Machine-learning estimates, not calculations

| Formula | System | Theory | Binding energy (positive if they attract) (Ta_Hf(-1) + Na_i(+1) → Ta_Hf–Na_i(0)) [eV] |
|---|---|---|---|
| monoclinic hafnium(IV) oxide | Ta atom occupying a Hf lattice site neighboring a Na interstitial | ML-HSE06 | 0.56 |